Rough figures, taken from calculations and perturbed at random

approximate HSE06 predicts that interstitially diffusing O, q = 0 in zinc-blende AlAs (remark: The program warned of excitonic_instability at the lowest form or on the highest hop, so an electronic state may not be the lowest) has a rate-limiting migration barrier (in all three dimensions) of 1.67 eV.